{"formula": "MgSrS2", "sg": "I-42d", "xc": "ML-HSEsol", "formation energy from the elements [eV per atom]": -1.86}